Machine-learning estimates, not calculations

ML-r2SCAN gives O-vacancy-assisted migration of O-site Cl in garnet Y3Al5O12 (+3 charge state) a migration barrier of 1.93 eV.
ML-predicted HSE06 predicts that a P–Sn defect pair (P_Te–Sn_Zn) in cubic ZnTe has a pair binding energy for P_Te′ + Sn_Zn^{••} → (P_Te-Sn_Zn)^{•} (positive if bound) of 0.95 eV.
estimated HSE06 gives a C–N defect pair (C_Ga–N_As) in ZB GaAs a pair binding energy for C_Ga′ + N_As^{×} → (C_Ga-N_As)′ (positive if bound) of 0.68 eV.
ML-estimated HSE06 gives B interstitial migration in diamond-cubic Si (neutral) a migration barrier of 0.83 eV.